{"formula": "BAs3N", "sg": "P312", "case": "neutral N monovacancy, N-rich", "xc": "ML-r²SCAN", "defect formation energy [eV]": 7.59}
{"formula": "Zr5Ti5In2Sn2", "sg": "P-4", "case": "neutral Ti vacancy, Ti-rich", "xc": "ML-r²SCAN", "defect formation energy [eV]": 1.68}
{"formula": "LiYMgN2", "sg": "P3m1", "case": "neutral N monovacancy, N-rich", "xc": "ML-PBEsol", "defect formation energy [eV]": 4.37}
{"formula": "Ba6CaHf(BO3)6", "sg": "R-3", "case": "neutral Hf monovacancy, Hf-rich", "xc": "ML-r²SCAN", "defect formation energy [eV]": 15.63}